Estimated by a model fitted to DFT

Crystal; Theory; Remark; Result
CuAu(101) on SrF2(110) (fluorite structure); surrogate r2SCAN+rVV10; this method failed a lab check: a work of adhesion's change between two substrates; work of separation (WoS) 0.46 J/m^2
cubic NbN (100)/orthorhombic FeAl3Si2 (100) interface; surrogate r2SCAN+rVV10; -; work of interfacial separation 1.82 J/m^2
cubic Ag (110)/rhombohedral B6As (10-11) interface; surrogate r2SCAN+rVV10; this method failed a lab check: work of separation; work of interfacial separation 1.68 J/m^2
tetragonal YB4 (100)/tetragonal NbGa3 (101) interface; surrogate r2SCAN+rVV10; -; work of interfacial separation 2.41 J/m^2
tetragonal Pd4S (110)/orthorhombic IrGe (001) interface; surrogate r2SCAN+rVV10; -; work of interfacial separation 3.45 J/m^2
tetragonal ThCl4 (001)/cubic RbGeI3 (110) interface; surrogate r2SCAN+rVV10; -; work of interfacial separation 0.2 J/m^2
P63/mmc Ta2GaC(0001) on Pnma BiCuS2(001); surrogate r2SCAN+rVV10; this method failed a lab check: work of separation; work of interfacial separation 3.1 J/m^2
cubic TiN (100)/rhombohedral CaCO3 (10-14) interface; surrogate r2SCAN+rVV10; this method failed a lab check: work of separation; work of interfacial separation 0.85 J/m^2
Pm-3m FeCo(110) on R-3m PtTe(0001); surrogate r2SCAN+rVV10; -; work of interfacial separation 1.95 J/m^2
P63/mmc C(0001) on Fm-3m VH2(111); surrogate r2SCAN+rVV10; -; work of interfacial separation 0.44 J/m^2
cubic V3Si (111)/cubic NbN (100) interface; surrogate r2SCAN+rVV10; -; work of interfacial separation 3.49 J/m^2
interface between Ca (001) and NiSi2 (110); surrogate r2SCAN+rVV10; this method has passed no lab check, and failed one on pairs that react; work of separation (WoS) 2.19 J/m^2
I-43d Y2C3(110) on P63/mmc Ru(0001); surrogate r2SCAN+rVV10; -; work of interfacial separation 2.81 J/m^2
Fm-3m Yb(111) on P-3m1 SiTe2(10-10); surrogate r2SCAN+rVV10; -; work of interfacial separation 2.16 J/m^2
orthorhombic Ga (100)/cubic NdZn (111) interface; surrogate r2SCAN+rVV10; -; work of interfacial separation 2.27 J/m^2
TiSi2 (010) [Fddd]/cubic YPd3 (100) interface; surrogate r2SCAN+rVV10; -; work of interfacial separation 3.59 J/m^2
orthorhombic Ca2Si (001)/cubic KMgF3 (100) interface; surrogate r2SCAN+rVV10; -; work of interfacial separation 0.79 J/m^2
Hf(0001) on MgB2(10−11) (aluminium diboride structure); surrogate r2SCAN+rVV10; this method has passed no lab check, and failed one on pairs that react; work of separation (WoS) 4.09 J/m^2
cubic MgAu (110)/rhombohedral Ni3C (11-23) interface; surrogate r2SCAN+rVV10; -; work of interfacial separation 2.85 J/m^2
hexagonal Re (0001)/tetragonal CuInSe2 (110) interface; surrogate r2SCAN+rVV10; this method failed a lab check: work of separation; work of interfacial separation 2.04 J/m^2
Pm-3m HfIr3(111) on P63mc MoN(11-20); surrogate r2SCAN+rVV10; -; work of interfacial separation 4.53 J/m^2
trigonal SiTe2 (0001)/orthorhombic Sr2SnS4 (100) interface; surrogate r2SCAN+rVV10; this method failed a lab check: work of separation; work of interfacial separation 0.27 J/m^2
cubic UO3 (100)/orthorhombic SrSnO3 (010) interface; surrogate r2SCAN+rVV10; -; work of interfacial separation 1.31 J/m^2
cubic Nb3Al2C (110)/cubic LaH2 (110) interface; surrogate r2SCAN+rVV10; -; work of interfacial separation 1.99 J/m^2
cubic BaTe (100)/monoclinic BiVO4 (010) interface; surrogate r2SCAN+rVV10; -; work of interfacial separation 0.95 J/m^2
cubic LuMg (111)/trigonal HfTe2 (0001) interface; surrogate r2SCAN+rVV10; -; work of interfacial separation 1.41 J/m^2
cubic Nb3Au (110)/rhombohedral RbIO3 (11-20) interface; surrogate r2SCAN+rVV10; this method failed a lab check: work of separation; work of interfacial separation 4.53 J/m^2
tetragonal WSi2 (001)/orthorhombic Ni3B (001) interface; surrogate r2SCAN+rVV10; -; work of interfacial separation 4.7 J/m^2
cubic BeS (110)/cubic AlP (110) interface; surrogate r2SCAN+rVV10; -; work of interfacial separation 0.23 J/m^2
Pm-3m YAg(110) on P3121 GeO2(10-11); surrogate r2SCAN+rVV10; this method failed a lab check: work of separation; work of interfacial separation 3.2 J/m^2
I4/mcm Co2B(101) on Imma BaPbO3(110); surrogate r2SCAN+rVV10; this method failed a lab check: work of separation; work of interfacial separation 2.42 J/m^2
cubic YRh2 (111)/hexagonal Mg (0001) interface; surrogate r2SCAN+rVV10; -; work of interfacial separation 2.35 J/m^2